## F-43m AlAs(110) on R-3m Sb2Te3(0001)
ML-r2SCAN+rVV10 with HSE06 band edges results
VBO (AlAs − Sb2Te3): -0.50 eV

## orthorhombic Zn2SnO4(001) [spinel (100)]/hexagonal AgAlO2(10-10), coincidence cell 2
ML-r2SCAN+rVV10 with HSE06 band edges results
VBO (Zn2SnO4 − AgAlO2): -0.12 eV

## trigonal HfS2(0001)/rhombohedral Al2O3(0001), coincidence cell 2
ML-r2SCAN+rVV10 with HSE06 band edges results
VBO (HfS2 − Al2O3): 0.24 eV

## P-3m1 ZrSe2(0001) on P3121 AlAsO4(01-12)
ML-r2SCAN+rVV10 with HSE06 band edges results
VBO (ZrSe2 − AlAsO4): 3.53 eV

## tetragonal NbBO4(100)/cubic GaAs(110)
ML-r2SCAN+rVV10 with HSE06 band edges results
VBO (NbBO4 − GaAs): -3.37 eV

## cubic PbSe(111)/rhombohedral IrF3(0001)
ML-r2SCAN+rVV10 with HSE06 band edges results
VBO (PbSe − IrF3): 0.90 eV

## monoclinic Y2Si2O7(110)/tetragonal MgGeP2(110)
ML-r2SCAN+rVV10 with HSE06 band edges results
VBO (Y2Si2O7 − MgGeP2): -3.19 eV

## hexagonal InN(11-20)/rhombohedral KLaTe2(10-14)
ML-r2SCAN+rVV10 with HSE06 band edges results
VBO (InN − KLaTe2): -0.53 eV